Surrogate-model predictions for known or invented materials.

ML-r²SCAN+rVV10 run on monolayer WSSe (S side down) on RhTe2 finished: work per unit area to rigidly separate the interface = 0.31 J/m2
ML-r²SCAN+rVV10 run on monolayer WSe2 on Rh(111) finished: work per unit area to rigidly separate the interface = 1.26 J/m2
ML-r²SCAN+rVV10 run on monolayer WSSe (S side down) on In(001) finished: work per unit area to rigidly separate the interface = 0.39 J/m2
ML-r²SCAN+rVV10 run on monolayer PtTe2 on Ru(11-20) finished: work per unit area to rigidly separate the interface = 3.17 J/m2
ML-r²SCAN+rVV10 run on monolayer PdSe2 on Nb2CS2 finished: work per unit area to rigidly separate the interface = 0.31 J/m2
ML-r²SCAN+rVV10 run on MoSSe monolayer (S side down) supported on Ni (110) finished: work per unit area to rigidly separate the interface = 1.75 J/m2
ML-r²SCAN+rVV10 run on monolayer HfS2 on Td-WTe2 finished: work per unit area to rigidly separate the interface = 0.25 J/m2
ML-r²SCAN+rVV10 run on HfSe2 monolayer supported on TaN (100) finished: work per unit area to rigidly separate the interface = 1.52 J/m2